Machine-learning estimates, not calculations

According to ML-r2SCAN+rVV10, a hexagonal SrAgP (0001)/cubic C (111) stack has a separation work of 2.42 J/m^2. At the ML-r2SCAN+rVV10 level, a cubic ScPd$_3$ (110)/cubic La$_2$Zr$_2$O$_7$ (110) stack (remark: this method failed a lab check: work of separation) shows a separation work of 1.42 J/m^2. According to ML-r2SCAN+rVV10, a hexagonal Ti$_2$InN (0001)/orthorhombic FeAl$_6$ (001) stack has a separation work of 3.75 J/m^2. According to ML-r2SCAN+rVV10, the Ti-terminated TiB$_2$ (0001) (aluminium diboride type)–Ta (110) interface (remark: this method has passed no lab check, and failed one on pairs that react) has an ideal work of separation (W$_{sep}$) of 5.16 J/m^2. According to ML-r2SCAN+rVV10, a monoclinic NbSe$_3$ (001)/cubic Rb$_2$Te (110) stack (remark: this method failed a lab check: work of separation) has a separation work of 0.38 J/m^2. At the ML-r2SCAN+rVV10 level, I4/mcm Nb5Ge3(211) on Pm-3m TbHg(100) shows a separation work of 3.07 J/m^2. According to ML-r2SCAN+rVV10, a cubic TiPtGe (110)/monoclinic Cu$_2$SiS$_3$ (010) stack has a separation work of 1.71 J/m^2. At the ML-r2SCAN+rVV10 level, a rhombohedral Bi$_2$Te$_2$Se (0001)/monoclinic PbTi$_3$O$_7$ (100) stack shows a separation work of 0.28 J/m^2.